# Properties predicted by machine learning for known or invented materials (not simulated directly)

With an ML model of a dielectric-dependent hybrid with spin–orbit coupling, we obtain for the KNbO3–K0.5Na0.5Ta0.75Nb0.25O3 heterointerface grown on SrTiO3(001) (remark: this method failed a lab check) a ΔEv (KNbO3 relative to K0.5Na0.5Ta0.75Nb0.25O3) of 0.14 eV.

With ML-r2SCAN+U, we obtain for a (100)-oriented Lu2Mn6Si2P3O27 surface (C2) a valence band maximum below the vacuum level of 7.20 eV.